# Predictions of a model fitted to DFT for possibly hypothetical materials (not simulated directly)

When In3CuSi2 [C2/m] is calculated with ML-r²SCAN, the Poisson's ratio (μ) is 0.32. We ran ML-r²SCAN on Fe4NdAs12 [Im-3] and found that its Poisson's ratio (μ) is 0.19. We ran ML-r2SCAN+rVV10 on ordered Ge1.5Si0.5Te3 [P2_1/m] and found that its Poisson's ratio (μ) is 0.30. When ZnAgMgY [F-43m] is calculated with ML-r²SCAN, the Poisson's ratio (μ) is 0.31. When Y4Ru2Cu [R-3m] is calculated with ML-r²SCAN, the Poisson's ratio (μ) is 0.34. When CaPt3B [P-6m2] is calculated with ML-r²SCAN, the Poisson's ratio (μ) is 0.34. We ran ML-r²SCAN on PrTm3S6 [P21/m] and found that its Poisson's ratio (μ) is 0.29. When Pd2Sc [I4/mmm] is calculated with ML-r²SCAN, the Poisson's ratio (μ) is 0.36. When Pd8Zn [I4/mmm] is calculated with ML-r²SCAN, the Poisson's ratio (μ) is 0.37. We ran ML-r²SCAN on Al3NiMg3Ge2 [P-62m] and found that its Poisson's ratio (μ) is 0.24. When Li3Ta4Zn2Ge2Ir [Immm] is calculated with ML-r²SCAN, the Poisson's ratio (μ) is 0.27. When NiAgSe2 [R-3m] is calculated with ML-r²SCAN, the Poisson's ratio (μ) is 0.37. We ran ML-r²SCAN on Ga17Sr2 [R-3m] and found that its Poisson's ratio (μ) is 0.36. We ran ML-r²SCAN on BiCuTi2 [P2_1/m] and found that its Poisson's ratio (μ) is 0.30. When Fr6MoTh2 [Cmmm] is calculated with ML-r²SCAN, the Poisson's ratio (μ) is 0.29. We ran ML-r²SCAN on Ba2Ga3Mg4In [P-4m2] and found that its Poisson's ratio (μ) is 0.24.